A fitted model's guesses for materials that may not exist:

Calculations on amorphous Si0.11C0.57O0.03H0.29 (density 1.908 g/cm³) with ML-r2SCAN+rVV10 (remark: a learned potential made the glass) yield a ΔE_f of 0.1 eV/atom.
Calculations on amorphous N73Si20B7 with ML-r2SCAN (remark: a learned potential made the glass) yield a ΔE_f of -0.6 eV/atom.
Calculations on amorphous In84Si10Ge6 oxide with ML-r2SCAN+rVV10 (remark: a learned potential made the glass) yield a ΔE_f of -1.9 eV/atom.
Calculations on amorphous Ga27As40Te33 with ML-r2SCAN+rVV10 (remark: a learned potential made the glass) yield a ΔE_f of -0.1 eV/atom.
Calculations on amorphous Ti0.53Zr0.23Nb0.15Si0.09O2.075 with ML-r2SCAN+rVV10 (remark: a learned potential made the glass) yield a ΔE_f of -3.3 eV/atom.
Calculations on amorphous Nb0.42Al0.35Sc0.23O1.92 with ML-r2SCAN+rVV10 (remark: a learned potential made the glass) yield a ΔE_f of -3.2 eV/atom.
With ML-r2SCAN+rVV10, we obtain for amorphous Ge0.39Sb0.21Se0.19S0.21 (remark: a learned potential made the glass) a ΔE_f of -0.1 eV/atom.
With ML-r2SCAN+rVV10, we obtain for amorphous Si72Ca28 oxynitride with 52% N (remark: a learned potential made the glass) a ΔE_f of -2.1 eV/atom.
Calculations on amorphous Ge55Sb10Te26Se9 with ML-r2SCAN+rVV10 (remark: a learned potential made the glass) yield a ΔE_f of 0.1 eV/atom.
With ML-r2SCAN+rVV10, we obtain for amorphous Hf53P39Y8 oxide (remark: a learned potential made the glass) a ΔE_f of -3.2 eV/atom.
Calculations on amorphous Si–C–N–H (62 at.% Si, 6 at.% C, 13 at.% N and 19 at.% H, density 1.759 g/cm³) with ML-r2SCAN+rVV10 (remark: a learned potential made the glass) yield a ΔE_f of 0.0 eV/atom.
Calculations on amorphous Ti74C26 oxide with ML-r2SCAN+rVV10 (remark: a learned potential made the glass) yield a ΔE_f of -3.0 eV/atom.
With ML-r2SCAN+rVV10, we obtain for amorphous Hf0.46Ti0.45Zn0.09O1.91 (remark: a learned potential made the glass) a ΔE_f of -3.4 eV/atom.
With ML-r2SCAN+rVV10, we obtain for amorphous Hf0.76Al0.2Zr0.04O1.9 (remark: a learned potential made the glass) a ΔE_f of -3.6 eV/atom.
Calculations on amorphous Hf0.39Te0.31Se0.3 with ML-r2SCAN+rVV10 (remark: a learned potential made the glass) yield a ΔE_f of -0.9 eV/atom.
Calculations on amorphous SiAlSrOxNy (Si:Al:Sr = 43:43:14, O:N = 50:50) with ML-r2SCAN+rVV10 (remark: a learned potential made the glass) yield a ΔE_f of -2.2 eV/atom.
Calculations on amorphous Sn0.09Ge0.29Te0.2Se0.42 with ML-r2SCAN+rVV10 (remark: a learned potential made the glass) yield a ΔE_f of -0.1 eV/atom.
With ML-r2SCAN+rVV10, we obtain for amorphous Si0.71Ba0.23B0.06O1.74 (remark: a learned potential made the glass) a ΔE_f of -3.1 eV/atom.
With ML-r2SCAN+rVV10, we obtain for amorphous Ge0.33Te0.3Se0.37 (remark: a learned potential made the glass) a ΔE_f of -0.1 eV/atom.
With ML-r2SCAN, we obtain for Fe0.36Au0.31La0.18Nb0.15 glass (remark: a learned potential made the glass) a ΔE_f of -0.1 eV/atom.
Calculations on amorphous Ni53P42Ge5 oxide with ML-r2SCAN+rVV10 (remark: a learned potential made the glass) yield a ΔE_f of -2.2 eV/atom.
Calculations on amorphous Ge29Sb26Sn4Te41 with ML-r2SCAN+rVV10 (remark: a learned potential made the glass) yield a ΔE_f of 0.1 eV/atom.
Calculations on Co0.87Al0.13 glass with ML-r2SCAN (remark: a learned potential made the glass) yield a ΔE_f of 0.0 eV/atom.
Calculations on amorphous Mo73Ag27 oxide with ML-r2SCAN+rVV10 (remark: a learned potential made the glass) yield a ΔE_f of -2.0 eV/atom.